orthorhombic GaMgYO4 (space group Pnma, no. 62), at 300 K by ML-DFT (r2SCAN) → κ_L (isotopically pure) 7.0 W m-1 K-1
CuAl5S8 (space group F-43m), temperature: 300 by ML-DFT (r2SCAN) → lattice contribution to the thermal conductivity at 300 K (directional average, single isotope per element, r2SCAN + BTE) 7.8 W m-1 K-1
monoclinic RuCa3O5 (space group P2_1, no. 4), temperature: 300 by ML-DFT (r2SCAN) → lattice contribution to the thermal conductivity at 300 K (directional average, single isotope per element, r2SCAN + BTE) 3.3 W m-1 K-1
tetragonal ordered CdSn0.5Ge0.5P2 (space group I-4, no. 82) by ML-DFT (r2SCAN) → lattice contribution to the thermal conductivity at 300 K (directional average, single isotope per element, r2SCAN + BTE) 14.8 W m-1 K-1
rhombohedral ordered Ga0.5Al0.5Te0.5S0.5 (space group R3m, no. 160), at 300 K by ML-r2SCAN+rVV10 → κ_L (isotopically pure) 13.6 W m-1 K-1
orthorhombic ordered Ba0.5Sr1.5Si0.25Sn0.75 (space group Pmc2_1, no. 26), temperature: 300 by ML-DFT (r2SCAN) → lattice contribution to the thermal conductivity at 300 K (directional average, single isotope per element, r2SCAN + BTE) 0.71 W m-1 K-1
triclinic BeLiBO3 (space group P-1, no. 2), at 300 K by ML-DFT (r2SCAN) → κ_L (isotopically pure) 21.5 W m-1 K-1
Tb3CuSiS7 (space group P63), at 300 K by ML-DFT (r2SCAN) → κ_L (isotopically pure) 2.33 W m-1 K-1